Q: What does ML-r2SCAN meta-GGA give for Mg33Sb12Se5S10 (C2/m)?
A: The estimated band gap is 1.21 eV.

Q: What does ML-r2SCAN meta-GGA give for AgPd3Ge2O6 (C2/m)?
A: The estimated band gap is 0.00 eV.